A fitted model's guesses for possibly hypothetical materials.

Crystal & Space group & Method & Result \\
\hline
Ga2InAl2NO10 & R3 & ML-r²SCAN+rVV10 & me* (DOS) 7.2 m₀ \\
Ga2Cr3LaTe9 & P4/mmm & ML-r²SCAN+rVV10 & transport spin polarization 10 % \\